Machine-learning estimates, not calculations

Q: What does estimated HSE06 give for Ar in interstitial configuration [-2] in Si2N2O (orthorhombic)?
A: The migration barrier is 1.16 eV.

Task: estimate the ML-predicted HSE06 result for the Mg_Cu-Ti_Cu complex in Cu2O [Pn-3m] (remark: shallow levels aren't counted).
Answer: +2/+1 charge-state transition energy above the VBM 1.07 eV